Values estimated by a neural network for real and hypothetical materials:

| compound | space group | system | functional | remark | result |
|---|---|---|---|---|---|
| CsNaTe | P4/nmm | N on Te's site, in the growth that favours it most | ML-r²SCAN+rVV10 with HSE06 band edges | further charges may be stable | formation energy with the Fermi level at midgap 2.82 eV |
| yttrium niobate (YNbO4) | C2/c | Nd_Y center, in the growth that favours it most | ML-r²SCAN with HSE06 band edges | further charges may be stable | formation energy with the Fermi level at midgap 0.23 eV |
| Be4PoTe3 | Pmn21 | interstitial Li | an ML model of the study of a defect (r²SCAN, against HSE06's band edges) | further charges may be stable | E_form (mid-gap Fermi level, growth conditions favoring the defect) 1.45 eV |
| cesium rubidium cadmium oxide (Cs2Rb4Cd2O5) | Cm | Mg_Cd center, in the growth that favours it most | ML-r²SCAN with HSE06 band edges | further charges may be stable | formation energy with the Fermi level at midgap 0.25 eV |